Estimated by a model fitted to DFT

[estimated r2SCAN+rVV10] hexagonal CaP(10-10)/cubic BaO(100): ideal work of separation = 0.82 J m⁻²
[estimated r2SCAN+rVV10] hexagonal LaSeF(0001)/monoclinic As2Te3(001): ideal work of separation = 0.43 J m⁻²
[estimated r2SCAN+rVV10] rhombohedral KYS2(0001)/trigonal SrMg2Bi2(0001): ideal work of separation = 0.51 J m⁻²
[estimated r2SCAN+rVV10] orthorhombic Si2N2O(010)/hexagonal BN(0001): ideal work of separation = 0.37 J m⁻²